Estimates for ideal, clean interfaces

At the ML-r2SCAN+rVV10 level, the TiB(101)/AuZn(111) interface shows an interfacial work of separation of 3.47 J/m2.
At the ML-r2SCAN+rVV10 level, F-43m LiZnP(110) on I-42d CuGaSe2(103) shows an interfacial work of separation of 0.75 J/m2.
At the ML-r2SCAN+rVV10 level, the Hf2Si(101)/CaGa2As2(10-14) interface (remark: this method failed a lab check: work of separation) shows an interfacial work of separation of 1.97 J/m2.
At the ML-r2SCAN+rVV10 level, P63/mcm Ti5Si3(10-10) on P-3m1 Ag2F(01-11) shows an interfacial work of separation of 3.42 J/m2.